Calculated results with some random noise added

{"formula": "monoclinic HfO2", "case": "nearest-neighbour pair of substitutional Lu on the Hf site and the Y-on-Hf substitution", "xc": "approximate HSE06", "binding energy for Lu_Hf(0) + Y_Hf(0) → Lu_Hf–Y_Hf(0) [eV]": 1.03}
{"formula": "4H-SiC", "case": "boron at a carbon site next to a Mg_Si substitution", "xc": "approximate HSE06", "remark": "B_C–Mg_Si can rearrange into a lower defect", "binding energy of the -1 complex [eV]": 1.31}
{"formula": "silicon", "case": "Au_Si-Ge_Si pair", "xc": "approximate HSE06", "stabilization energy of the pair in Au_Si(0) + Ge_Si(0) → Au_Si–Ge_Si(0) [eV]": 0.05}
{"formula": "θ-Al2O3", "sg": "C2/m", "case": "N on O's site next to N on O's site", "xc": "approximate HSE06", "binding energy (positive if they attract) (between neutral defects) [eV]": 2}
{"formula": "α-quartz SiO2", "case": "N-on-O substitution with substitutional Hf on the Si site as its nearest neighbour", "xc": "approximate HSE06", "remark": "the host may rearrange around Hf_Si–N_O(+4); Hf_Si–N_O(+4) may not be converged; Hf_Si–N_O(+3) may not be converged", "position of the +4/+3 level above the VBM [eV]": 0.05}